compound; space group; method; formation enthalpy [eV/atom]
Ag16Co7PtSi8Se32; Cm; ML-r²SCANh; -0.38